ML estimates for known or invented materials.

Crystal, Symmetry, Method, Im ε_inter at ħω = 5 eV
Nb2ZnSi, Cmcm, ML-r2SCAN meta-GGA, 10.7